Estimates, from a fitted model

# ML-estimated polycrystalline Young's modulus [GPa]; ML-estimated Debye temperature [K]
Hf2V | 84 170
IrHfMg | 122 230
Ti3Si0.35Ge0.65C2 | 317 730
Fe7Te | 145 330
Ru3B (Cmcm) | 318 450
AuSrMgGe | 80 240
Ni2HfGe2 (Pbcm) | 146 310
Fe3AlN | 327 580
Tm2Si2S7 | 67 280
Ta0.93V0.07C | 513 600
Bi2CuB2O7 | 93 330
Sr0.3Mg0.7O | 204 630
PtNiCo | 217 330
Ti0.47V0.53C | 484 920
Ba2Ge7O16 | 121 420
Nb2Mn2C3 | 331 590